Estimates, from a fitted model

Columns: ML-estimated shear sound velocity [km/s]; ML-estimated formation enthalpy per atom [eV per atom]; ML-estimated thermal conductivity λ [W/(m K)]; ML-estimated volume per atom [Å³]; ML-estimated incompressibility [GPa]
La2Pd | 1.38, -0.58, 3.7, 29.2, 46.7
TaPt0.7425Rh0.2475 | 2.31, -0.64, 14, 16.02, 269
magnesium metastannate (MgSnO3) | 3.90, -2.44, 11, 11.13, 163
In0.01Cu2Ge0.99Se3 | 2.10, -0.29, 1.7, 21.7, 56
V2MnC | 4.22, -0.38, 29, 10.89, 204
Ca1.15Sm2.85Bi3 | 1.89, -1.05, 1.2, 32.0, 50
CaCo0.369Ni0.8As2Pd0.771 | 2.42, -0.73, 19, 17.42, 87
orthorhombic Nb2NiS5 (Cmcm) | 2.64, -1.00, 3.8, 18.52, 65
CdCo2Sb2Rh | 2.49, -0.20, 9, 17.43, 118
NaFe0.47Cu0.53As | 2.20, -0.37, 2.6, 19.55, 41.1
Ag2Te0.98Se0.02 | 1.27, -0.12, 0.31, 22.8, 60
Mg0.08Al1.97Zn0.74Ga0.03Fe0.18O4 | 4.77, -3.04, 7.5, 9.58, 211
AlIr8 | 3.04, -0.22, 65, 14.00, 335
hexagonal S0.1Se0.9 (P6_3/mmc) | 1.49, 0.01, 1.1, 27.1, 14.9
TlH | 0.97, 0.23, 20, 19.06, 19.0
I2O7 | 2.29, -0.14, 5.6, 14.39, 28.2
Na3N11 | 2.48, 0.12, 2.5, 14.19, 18.1
Li3Sc3Fe3PS13 | 2.81, -1.30, 2.1, 19.95, 57
Ga3Pd | 2.28, -0.41, 30, 16.70, 100
GaGeTe3 | 1.64, -0.27, 1.0, 29.8, 35.1
Ba0.92Ni4Sb7.11Sn4.89 | 2.42, -0.31, 15, 23.3, 84
NaSe2Br9 | 1.23, -0.47, 0.55, 32.1, 10.9
Ag2S0.97Se0.03 | 1.15, -0.11, 0.31, 19.09, 61
Co2HgSb2Te | 2.32, -0.17, 2.5, 20.6, 85
hexagonal CrGe2 (P6_422) | 3.43, -0.03, 4.0, 14.36, 118
Al2HgO4 | 2.94, -2.58, 4.6, 10.84, 178
Cd0.02Mg1.98Si0.49Sn0.5Bi0.01 | 3.59, -0.24, 3.5, 23.7, 47.8
Tm3Au | 1.40, -0.53, 3.9, 26.3, 63
NaAg2I3 | 1.06, -0.67, 0.19, 33.5, 16.7
La3TlC0.95N0.05 | 2.21, -0.50, 2.1, 28.4, 59
SrTiCu | 2.00, 0.00, 10, 25.7, 34.6
NbCoSb | 2.83, -0.32, 10, 17.30, 156